Machine-learning estimates, not calculations

Crystal, Method, Remark, Work of separation [J/m2]
413 MAX phase AlTi₄N₃ (0001)/hexagonal SrPd₅ (10-10) junction, surrogate r²SCAN+rVV10, -, 5
cubic MgPd (111)/β-Mo₂N (100) junction, surrogate r²SCAN+rVV10, -, 3.12
Fm-3m NiSi2(111) on Pm-3m PrB6(111), surrogate r²SCAN+rVV10, -, 1.57
antiperovskite Ti₃InN (100)/cubic YZn (110) junction, surrogate r²SCAN+rVV10, -, 2.59
orthorhombic RuB₂ (110)/tetragonal ZnSiAs₂ (110) junction, surrogate r²SCAN+rVV10, this method failed a lab check: work of separation, 2.06
cubic ScAl₃ (100)/hexagonal NbN (10-12) junction, surrogate r²SCAN+rVV10, -, 3.85
cubic FeNi₃ (111)/hexagonal BaAg₅ (0001) junction, surrogate r²SCAN+rVV10, -, 2.52
fcc Al (110)/Mn5Si3-type Y₅Si₃ (10-10) junction, surrogate r²SCAN+rVV10, -, 2.18